These calculated values have been blurred a little, so none is exact

approximate r2SCAN predicts that the interstitial F atom in charge state +1 in HfO2 (monoclinic) (remark: The r2SCAN search in 96 sites also met a path whose top is at only about 1.8 eV; At the highest saddle the closed shell isn't the lowest electronic state; If the spin changes on the way, to 2 unpaired electrons, the barrier in r2SCAN could be as low as 1.86 eV; If the spin changes on the way, to 2 unpaired electrons, the barrier in HSE06 could be as low as 2.31 eV) has a long-range migration barrier (within the (1 0 0) plane) of 1.81 eV.